Output of a DFT surrogate for materials that may not exist (not calculations)

ML-r²SCAN run on Ca3Pt/SiO2 interface (remark: a learned potential made the glass; this method failed a lab check) finished: effective work function = 2.96 eV
ML-r²SCAN run on monoclinic ordered NaGa0.5Al0.5Sn2 (101) (space group No. 4) finished: ionization energy = 3.80 eV